Estimated by a model fitted to DFT

the Fd-3m LiZn(111)/Im-3m K(100) interface was studied in ML-estimated r2SCAN+rVV10, where its ideal work of separation equals 0.46 J m⁻².
Be(0001) on Sr-ended SrHfO3(101) (orthorhombic perovskite structure) was studied in ML-estimated r2SCAN+rVV10 (remark: this method failed a lab check: a work of adhesion's change between two substrates), where its ideal work of separation equals 1.25 J m⁻².
Within ML-estimated r2SCAN+rVV10, the Cr(110)/Hf-terminated HfB2(0001) interface (remark: this method has passed no lab check, and failed one on pairs that react) is found to have an ideal work of separation of 4.96 J m⁻².
the Fm-3m Pt(100)/Cmcm ScSi(001) interface was studied in ML-estimated r2SCAN+rVV10, where its ideal work of separation equals 4.91 J m⁻².
P42/mnm MgF2(110) on I4/mcm KInTe2(211) was studied in ML-estimated r2SCAN+rVV10, where its ideal work of separation equals 0.48 J m⁻².
the Fm-3m Co(110)/P63mc MgTe(10-10) interface was studied in ML-estimated r2SCAN+rVV10 (remark: this method failed a lab check: work of separation), where its ideal work of separation equals 1.28 J m⁻².
Within ML-estimated r2SCAN+rVV10, the Fm-3m Rh(111)/Pnma Ni2Ge(100) interface is found to have an ideal work of separation of 3.63 J m⁻².
Within ML-estimated r2SCAN+rVV10, the Cmcm ZrSi(111)/Fm-3m NaF(100) interface (remark: this method failed a lab check: work of separation) is found to have an ideal work of separation of 0.59 J m⁻².
Within ML-estimated r2SCAN+rVV10, the Cr(110)/Co-terminated CoSi(111) interface (remark: this method has passed no lab check, and failed one on pairs that react) is found to have an ideal work of separation of 3.76 J m⁻².
P213 PdGa(100) on Pmc21 ScAlN2(010) [wurtzite (10-10)] was studied in ML-estimated r2SCAN+rVV10 (remark: this method failed a lab check: work of separation), where its ideal work of separation equals 2.3 J m⁻².
the Co(0001)/RhSi(110) interface was studied in ML-estimated r2SCAN+rVV10 (remark: this method has passed no lab check, and failed one on pairs that react), where its ideal work of separation equals 3.38 J m⁻².
Within ML-estimated r2SCAN+rVV10, the P63/mmc PdTe(10-10)/R-3 ZnGeO3(0001) interface (remark: this method failed a lab check: work of separation) is found to have an ideal work of separation of 0.44 J m⁻².